monoclinic double perovskite MoCaSr2O6, Na_Sr by ML-r²SCAN with HSE06 band edges (remark: further charges may be stable) -> (0/−1) defect level above the top of the valence band 1.24 eV
Sn6Co2As4O27 [P1], v_O by ML-r²SCAN with HSE06 band edges (remark: further charges may be stable) -> (0/−1) defect level above the top of the valence band 1.96 eV
AuLiS2 [R-3m], N_S by ML-r²SCAN with HSE06 band edges (remark: further charges may be stable) -> (0/−1) defect level above the top of the valence band 1.26 eV
ordered CuGaTe0.5S1.5 [C2], N_Te by ML-r²SCAN with HSE06 band edges (remark: further charges may be stable) -> (0/−1) defect level above the top of the valence band 0.03 eV
Cu3SrO4 [Cm], C_O by ML-r²SCAN with HSE06 band edges (remark: further charges may be stable) -> (0/−1) defect level above the top of the valence band 1.66 eV
Al2Ca2Te2S3 [P-3m1], v_Te by ML-DFT-HSE06 (remark: further charges may be stable) -> (0/−1) defect level above the top of the valence band 2.29 eV
GaAgTeSe [Cc], Mg_Ga by ML-r²SCAN+rVV10 with HSE06 band edges (remark: further charges may be stable) -> (0/−1) defect level above the top of the valence band 0.01 eV
Al4CdAs4Se [R3m], C_As by ML-DD-RSH-CAM (remark: further charges may be stable) -> (0/−1) defect level above the top of the valence band 0.09 eV
Y7LaS12 [C2/c], La_i by ML-DFT-HSE06 (remark: further charges may be stable) -> (0/−1) defect level above the top of the valence band 3.09 eV
GaSbO4 [P21212], vanadium dopant on a Ga site by ML-DFT-HSE06 (remark: further charges may be stable) -> (0/−1) defect level above the top of the valence band 3.65 eV
AlCuP2Se6 [R3], Po_Se by ML-DFT-HSE06 (remark: further charges may be stable) -> (0/−1) defect level above the top of the valence band 1.70 eV
Sr4Ge3O10 [I4/mmm], Si_O by ML-DFT-HSE06 (remark: further charges may be stable) -> (0/−1) defect level above the top of the valence band 2.93 eV
In3GaP4 [P-43m], P on In's site by ML-DFT-HSE06 (remark: further charges may be stable) -> (0/−1) defect level above the top of the valence band 1.69 eV
ordered ZnTe0.5Se0.5 [R3m], N_Se by ML-r²SCAN+rVV10 with HSE06 band edges (remark: further charges may be stable) -> (0/−1) defect level above the top of the valence band 0.05 eV
Cu3P4S3Br3 [Pnma], O on Br's site by ML-DFT-HSE06 (remark: further charges may be stable) -> (0/−1) defect level above the top of the valence band 1.20 eV
MnSb2O6 [R3m], Sb vacancy by ML-DFT-HSE06 (remark: further charges may be stable) -> (0/−1) defect level above the top of the valence band 0.77 eV
olivine-type Ca2SiSe4, Br_Se by ML-DFT-HSE06 (remark: further charges may be stable) -> (0/−1) defect level above the top of the valence band 2.63 eV
trigonal Mg3Sb2, Li_Mg by ML-r²SCAN+rVV10 with HSE06 band edges (remark: further charges may be stable) -> (0/−1) defect level above the top of the valence band 0.00 eV
Zn8Mg23GeS32 [P-42m], Co_Mg by ML-r²SCAN with HSE06 band edges (remark: further charges may be stable) -> (0/−1) defect level above the top of the valence band 2.25 eV
ordered Ta0.5Nb0.5PtGa [Pm], W_Nb by ML-DFT-HSE06 (remark: further charges may be stable) -> (0/−1) defect level above the top of the valence band 1.28 eV
NaLuO2 [R-3m], interstitial O by ML-DD-RSH-CAM (remark: further charges may be stable) -> (0/−1) defect level above the top of the valence band 4.66 eV
bixbyite Ga2O3, v_O by ML-r²SCAN with HSE06 band edges (remark: further charges may be stable) -> (0/−1) defect level above the top of the valence band 4.46 eV
NiSrF6 [R-3m], O_F by ML-r²SCAN with HSE06 band edges (remark: further charges may be stable) -> (0/−1) defect level above the top of the valence band 3.61 eV
Al2GeO5 [P-1], Si on Al's site by ML-DFT-HSE06 (remark: further charges may be stable) -> (0/−1) defect level above the top of the valence band 5.72 eV